- triclinic Tl$_2$BiAuBr$_6$ in P1: ML-HSE06 hybrid DFT predicted energy gap 3.1 eV
- C14H24Ag2F4O4S4 in P-1: ML-HSE06 hybrid DFT predicted energy gap 4.8 eV
- monoclinic LaFeSn$_2$O$_7$ in P2$_1$/c: ML-HSE06 hybrid DFT predicted energy gap 3.5 eV
- tetragonal CaY$_2$F$_8$ in P4/mmm: ML-HSE06 hybrid DFT predicted energy gap 9.1 eV
- monoclinic Li$_4$Cr$_3$VO$_8$ in P2/m: ML-G0W0 with spin-orbit coupling predicted energy gap 2.6 eV
- tetragonal SnTa$_2$O$_6$ in P4/mmm: ML-G0W0 with spin-orbit coupling predicted energy gap 3.0 eV
- monoclinic Sc$_6$As$_2$Te$_3$S in C2/m: ML-HSE06 hybrid DFT predicted energy gap 0.0 eV
- triclinic Lu$_4$Zr$_3$O$_{12}$ in P$\bar{1}$: ML-HSE06 hybrid DFT predicted energy gap 5.9 eV
- cubic LuGa$_3$Fe$_4$O$_{12}$ in Im$\bar{3}$: ML-HSE06 hybrid DFT predicted energy gap 3.6 eV
- orthorhombic U$_3$CaO$_7$ in C222$_1$: ML-HSE06 hybrid DFT predicted energy gap 2.0 eV
- rhombohedral Ba$_{10}$Mn$_3$Sn$_3$S$_{16}$ in R3m: ML-HSE06 hybrid DFT predicted energy gap 2.0 eV
- orthorhombic SiTeSe$_3$ in P2$_1$2$_1$2$_1$: ML-HSE06 hybrid DFT predicted energy gap 1.7 eV
- trigonal Zn$_9$Si$_3$Bi$_6$C$_{21}$N$_4$O$_{21}$ in P3: ML-HSE06 hybrid DFT predicted energy gap 1.6 eV
- monoclinic Na$_2$BaMgI$_6$ in P2$_1$: ML-HSE06 hybrid DFT predicted energy gap 4.5 eV
- SbCl3·2H2O in P21/c: ML-HSE06 hybrid DFT predicted energy gap 4.8 eV
- C13H10CrO5S in P-1: ML-HSE06 hybrid DFT predicted energy gap 3.4 eV
- monoclinic Ge(SO$_3$)$_2$ in P2$_1$/c: ML-DD-r²SCANH with spin-orbit coupling predicted energy gap 6.8 eV
- cubic V$_{15}$PTe$_{16}$ in Im$\bar{3}$m: ML-HSEsol predicted energy gap 0.1 eV
- cubic Ba$_4$GeAs$_4$ in P$\bar{4}$3n: ML-HSE06 hybrid DFT predicted energy gap 1.4 eV
- monoclinic BeZr$_4$Sb$_6$ in C2/m: ML-HSE06 hybrid DFT predicted energy gap 0.0 eV
- triclinic C$_{10}$H$_{21}$Cl$_2$N$_3$OPt in P$\bar{1}$: ML-HSE06 hybrid DFT predicted energy gap 4.5 eV
- orthorhombic Ag$_4$BrClF$_2$ in Pmmn: ML-HSE06 hybrid DFT predicted energy gap 1.8 eV
- Ho2SiO4Te in Pbcm: ML-HSE06 hybrid DFT (remark: 4f levels left out) predicted energy gap 2.8 eV
- rhombohedral Ag$_3$YS$_3$ in R$\bar{3}$: ML-HSE06 hybrid DFT predicted energy gap 2.1 eV